Crystal; Theory; Remark; Estimated Tauc gap [eV]
amorphous Al0.62Li0.3P0.08O1.28; ML-r²SCAN with HSE06's shift; "a learned potential made the glass; this method failed a lab check"; 5.8
amorphous WHfOxNy (W:Hf = 55:45, O:N = 75:25); ML-r²SCAN with HSE06's shift; "a learned potential made the glass; this method failed a lab check"; 3.4
amorphous Si40Ga19In15Te26; ML-r²SCAN with HSE06's shift; "a learned potential made the glass; this method failed a lab check"; 0.6
amorphous Pb78Ge22 oxide; ML-r²SCAN with HSE06's shift; "a learned potential made the glass; this method failed a lab check"; 3.0
amorphous Y0.31Al0.26Zr0.25Hf0.18O1.715; ML-r²SCAN with HSE06's shift; "a learned potential made the glass; this method failed a lab check"; 5.4
amorphous AlBOxNy (Al:B = 61:39, O:N = 90:10); ML-r²SCAN with HSE06's shift; "a learned potential made the glass; this method failed a lab check"; 5.9
amorphous Si65B19Al16 oxide; ML-r²SCAN with HSE06's shift; "a learned potential made the glass; this method failed a lab check"; 7.4
amorphous In6Te61Ga33; ML-r²SCAN with HSE06's shift; "a learned potential made the glass; this method failed a lab check"; 0.9
amorphous SiBOxNy (Si:B = 87:13, O:N = 56:44); ML-r²SCAN with HSE06's shift; "a learned potential made the glass; this method failed a lab check"; 5.2
amorphous Te90B10 oxide; ML-r²SCAN with HSE06's shift; "a learned potential made the glass; this method failed a lab check"; 3.6
amorphous Ge11Sb12Te77; ML-r²SCAN with HSE06's shift; "a learned potential made the glass; this method failed a lab check"; 0.5
amorphous Zr0.88Hf0.09Ti0.03O2; ML-r²SCAN with HSE06's shift; "a learned potential made the glass; this method failed a lab check"; 4.9
amorphous P0.61In0.18Si0.12Ga0.09O2.17; ML-r²SCAN with HSE06's shift; "a learned potential made the glass; this method failed a lab check"; 5.4
amorphous Si0.88Al0.09Zn0.03O1.925; ML-r²SCAN with HSE06's shift; "a learned potential made the glass; this method failed a lab check"; 6.8
amorphous In0.69Te0.21W0.1O1.755; ML-r²SCAN with HSE06's shift; "a learned potential made the glass; this method failed a lab check"; 3.2
amorphous Zr0.21Ge0.55As0.24; ML-r²SCAN with HSE06's shift; "a learned potential made the glass; this method failed a lab check"; 1.2
amorphous Sn0.78W0.13B0.09O2.085; ML-r²SCAN with HSE06's shift; "a learned potential made the glass; this method failed a lab check"; 3.1
a-Se42Ge27As17Ga14; ML-r²SCAN with HSE06's shift; "a learned potential made the glass; this method failed a lab check"; 1.0
amorphous SnYOxNy (Sn:Y = 70:30, O:N = 70:30); ML-r²SCAN with HSE06's shift; "a learned potential made the glass; this method failed a lab check"; 2.4
amorphous Al0.27Te0.29Se0.44; ML-r²SCAN with HSE06's shift; "a learned potential made the glass; this method failed a lab check"; 1.1
amorphous Y0.55Ta0.45O1.95; ML-r²SCAN with HSE06's shift; "a learned potential made the glass; this method failed a lab check"; 5.0
amorphous B64Si36 oxynitride with 11% N; ML-r²SCAN with HSE06's shift; "a learned potential made the glass; this method failed a lab check"; 6.1
amorphous In0.14Sb0.35Se0.51; ML-r²SCAN with HSE06's shift; "a learned potential made the glass; this method failed a lab check"; 0.8
amorphous Ge0.2Se0.63S0.17; ML-r²SCAN with HSE06's shift; "a learned potential made the glass; this method failed a lab check"; 1.8
amorphous ZrTeAlOxNy (Zr:Te:Al = 55:37:8, O:N = 61:39); ML-r²SCAN with HSE06's shift; "a learned potential made the glass; this method failed a lab check"; 2.9
amorphous Zr0.55Si0.21Hf0.13La0.11O1.945; ML-r²SCAN with HSE06's shift; "a learned potential made the glass; this method failed a lab check"; 5.4
amorphous Ca0.54Ti0.28Zr0.18O1.46; ML-r²SCAN with HSE06's shift; "a learned potential made the glass; this method failed a lab check"; 4.7
amorphous Si0.61Al0.26Zr0.13O1.87; ML-r²SCAN with HSE06's shift; "a learned potential made the glass; this method failed a lab check"; 5.8
amorphous Si81Al12Zr7 oxynitride with 43% N; ML-r²SCAN with HSE06's shift; "a learned potential made the glass; this method failed a lab check"; 4.1
amorphous Sn0.68Si0.27Zn0.05O1.95; ML-r²SCAN with HSE06's shift; "a learned potential made the glass; this method failed a lab check"; 2.8
amorphous Si0.46B0.36Sr0.18O1.64; ML-r²SCAN with HSE06's shift; "a learned potential made the glass; this method failed a lab check"; 6.9
amorphous Ag12As88; ML-r²SCAN with HSE06's shift; "a learned potential made the glass; this method failed a lab check"; 0.5